Estimates, from a fitted model

# ML-estimated m_e* [m_e]
CdP2Sr: 0.274
SeSi2: 0.365
ErGaZnO4: 0.344
Cd1.15In1.7Sn0.12Ge0.03O4: 0.222
Cl5MnRb3: 11.8
CuS8Y5: 1.01
N2Sr3: 0.258
CsLaTe2: 0.55